| Compound | Space group | Case | Theory | Remark | Result |
|---|---|---|---|---|---|
| Ca7Hf | Immm | - | ML-r2SCAN | - | ħω_p 2.1 eV |
| interface of InAs with ZnS0.375Se0.3125Te0.3125 on GaAs0.75P0.25(001) | - | - | ML-HSE06 + SOC | this method failed a lab check | conduction-band offset (ZnS0.375Se0.3125Te0.3125 minus InAs) 0.9 eV |
| glassy Sn0.38Si0.37Y0.25O0.96N0.61 | - | - | ML-r2SCAN+rVV10 | a learned potential made the glass | material density 5.0 g/cm^3 |
| Y3CuSnSe7 | P63 | (10-10) surface | ML-r2SCAN | - | ionization energy 5.7 eV |
| P4/mmm Ca3BN3(100) on P63/mmc MoTe2(0001) | - | - | ML-r2SCAN+rVV10 with HSE06 band edges | - | valence-band offset (Ca3BN3 minus MoTe2) 0.9 eV |
| GaSb/Al0.125Ga0.875Sb on AlAs0.875Sb0.125(001) | - | - | ML-HSE06 + SOC | this method failed a lab check | conduction-band offset (Al0.125Ga0.875Sb minus GaSb) 0.0 eV |
| CrNb4S8 | P63/mmc | - | ML-r2SCAN | without LO-TO splitting | ω_max(Γ) 423 cm⁻¹ |
| Fm-3m Ag(110) on Fm-3m SnTe(111) | - | - | ML-r2SCAN+rVV10 with HSE06 band edges | this method failed a lab check | Schottky barrier height for electrons 0.3 eV |
| Eu5Ta4O15 | Pm | - | ML-r2SCAN | - | E_f -3.3 eV/atom |
| Au(110)/monolayer WSi2N4 | - | - | ML-r2SCAN+rVV10 with HSE06 band edges | this method failed a lab check | Schottky barrier height for electrons 1.3 eV |
| ErSi on InAlP2(110) | - | - | ML-r2SCAN | - | specific interfacial energy -0.3 J m-2 |
| Ba3Sc3Ge3SbTe12 | P1 | - | ML-r2SCAN+rVV10 | without LO-TO splitting | ω_max(Γ) 251 cm⁻¹ |